Estimates, from a fitted model

compound | ML-estimated lattice constant a [Å]
MnHf2C2Os5 (space group P4/mbm) = 7.9
Y8Ti3Rh (space group P63mc) = 10.7
TmFeTeO6 (space group P-3) = 5.37
Cd2Os1.7S0.3O7 (space group Fd-3m) = 10.8
LaCl2 (space group I4/mmm) = 4.37
In2GaSb3 (space group F-43m) = 6.28
Ni0.96Pt0.04 (space group Fm-3m) = 4.43
Sn3GeO8 (space group I-42m) = 4.88
HoSb0.8Bi0.2 (space group Fm-3m) = 6.7
Nb3AlB2 (space group P63/mmc) = 3.87
Li0.5568Cu0.0232Rh0.36Se2 (space group Pa-3) = 8.2
Pr3GeN (space group Pm-3m) = 4.87
CrCoS (space group P4/nmm) = 4.88
TiMnPd (space group P6_3/mmc) = 4.59
Ce0.86Sm0.14O1.85 (space group Fm-3m) = 5.90
LiCeCo (space group P-62m) = 7.2
CaZr6Te2 (space group P-62m) = 7.9
Pd0.04Pt0.96 (space group Fm-3m) = 4.73
Nd2.25CoMg2.75 (space group F-43m) = 11.0
Ca3Ba2Zn1.97Tl3.03O11 (space group P4/mmm) = 4.60
Sr0.94Co0.06O (space group Fm-3m) = 7.1
K0.73Rb0.27H (space group Fm-3m) = 6.5
BaH2S2 (space group I4_1/amd) = 6.22
BaNd2MnO5 (space group P4/mbm) = 7.9